# Properties predicted by machine learning for known or invented materials

We ran ML-r2SCAN on the (0001) surface of WRe3C2 (space group P63/mmc) and found that its work function Φ is 4.85 eV.

We ran ML-r2SCAN on La2CuSe4 (310) (space group Fd-3m, No. 227) and found that its work function Φ is 4.98 eV.